# Predictions of a model fitted to DFT for real and hypothetical materials (not first-principles results)

compound; space group; method; unscreened plasma energy (minimum over polarisation directions) [eV]
rhombohedral Lu3Sc3Sn11Pt11; R-3, #148; ML-r²SCAN; 1.88
tetragonal YAl2Si2; I4/mmm, #139; ML-r²SCAN; 4.23
tetragonal HfMgCuIn2; I-4m2, #119; ML-r²SCAN; 3.87
hexagonal Hf4ZnC2Sb; P-6m2, #187; ML-r²SCAN; 2.35
rhombohedral LaScBiSe; R3m, #160; ML-r2SCAN+rVV10; 2.23
tetragonal ScFB2; P4/mmm, #123; ML-r²SCAN; 2.28
orthorhombic FeNiZn; Imm2, #44; ML-r²SCAN; 6.39
orthorhombic Dy3Ru2Ge3; Cmcm, #63; ML-r²SCAN; 1.73
orthorhombic SrAl2; Pbcm, #57; ML-r²SCAN; 1.70
triclinic NaNb3N4; P-1, #2; ML-r²SCAN; 1.45
hexagonal ThBeB; P-62m, #189; ML-r²SCAN; 2.74
orthorhombic CaMg7Cu5; Imm2, #44; ML-r²SCAN; 4.92
tetragonal CaZr2Sn2; I4/mmm, #139; ML-r²SCAN; 2.14
orthorhombic Ca2FeRuSn4; Amm2, #38; ML-r²SCAN; 2.24
tetragonal Zr2Nb7Zn29Pd3Rh35; P4mm, #99; ML-r²SCAN; 1.99
SrNb2Si2C; P4/mmm; ML-r²SCAN; 2.67
trigonal PrCo2Mo2P6; P3m1, #156; ML-r²SCAN; 1.55
Sr2NbNi3Sb4; P-4m2; ML-r2SCAN+rVV10; 0.95
hexagonal Ca2Ni2GaSe; P-62c, #190; ML-r²SCAN; 1.43
tetragonal YZr4ScPd6; P4/mmm, #123; ML-r²SCAN; 4.33
tetragonal VPd6Te; P4/mmm, #123; ML-r²SCAN; 2.89
tetragonal AlZrSn; P4/nmm, #129; ML-r²SCAN; 2.95
cubic TiFeRhIn; F-43m, #216; ML-r²SCAN; 1.96
orthorhombic Ru2WAl; Amm2, #38; ML-r²SCAN; 2.26
trigonal Au2CrO2; P-3m1, #164; ML-r2SCAN+U; 1.61
tetragonal SrTiNiP2; I-4m2, #119; ML-r²SCAN; 0.80
tetragonal Ga4Zn; I4/m, #87; ML-r²SCAN; 9.66
Si3SbTe2; P-3m1; ML-r2SCAN+rVV10; 1.38
monoclinic Dy3Zr3TlAgTe8; Pm, #6; ML-r²SCAN; 0.83
orthorhombic Al5Cu2Si; Pbam, #55; ML-r²SCAN; 6.00
triclinic ZrNbCoNiSi2; P1, #1; ML-r²SCAN; 1.11
orthorhombic Al4Au3Ga; Immm, #71; ML-r²SCAN; 5.64